Approximate values from a learned model:

When the ZnO/In₀.₂₅Al₀.₆₂₅Ga₀.₁₂₅N heterojunction, strained to GaN (101̄0) is calculated with ML-HSE06 + spin-orbit coupling (remark: this method failed a lab check), the valence band offset E_v(ZnO) − E_v(In₀.₂₅Al₀.₆₂₅Ga₀.₁₂₅N) is 0.23 eV.
When Na3SnSb2Br11 (Cc) is calculated with ML-r2SCAN+rVV10, the effective hole mass is 2.06 m_0.
When SrRuO₃(010)/Bi₄Te₃(011̄5) is calculated with ML-r2SCAN+rVV10 with HSE06 band edges (remark: this method failed a lab check), the n-type Schottky barrier is 0.12 eV.
When the β-Al₀.₂₅In₀.₂₅Ga₁.₅O₃/β-(Al₀.₇₅In₀.₂₅)₂O₃ heterojunction, strained to β-Al₀.₂₅In₀.₂₅Ga₁.₅O₃ (001) is calculated with an ML model of a dielectric-dependent hybrid + spin-orbit coupling (remark: this method failed a lab check), the valence band offset E_v(β-Al₀.₂₅In₀.₂₅Ga₁.₅O₃) − E_v(β-Al₁.₅In₀.₅O₃) is 0.32 eV.
We ran ML-r2SCAN+rVV10 on BiK₉P₄S₁₆ (P2₁2₁2) and found that its effective hole mass is 6.3 m_0.
When the NaSbO₃/LaGa₀.₂₅Sc₀.₇₅O₃ heterojunction, strained to KTaO₃ (001) is calculated with an ML model of a dielectric-dependent hybrid + spin-orbit coupling (remark: this method failed a lab check), the conduction band offset E_c(LaGa₀.₂₅Sc₀.₇₅O₃) − E_c(NaSbO₃) is 3.95 eV.
When the InGaAs (In content 12.5%)/Cd₀.₆₂₅Mg₀.₃₇₅S₀.₅Se₀.₅ heterojunction, strained to InP (110) is calculated with ML-HSE06 + spin-orbit coupling (remark: this method failed a lab check), the valence band offset E_v(In₀.₁₂₅Ga₀.₈₇₅As) − E_v(Cd₀.₆₂₅Mg₀.₃₇₅S₀.₅Se₀.₅) is 1.50 eV.
When FrLiCdS2 (I-4m2) is calculated with ML-r2SCAN+rVV10, the m_e* is 0.266 m_0.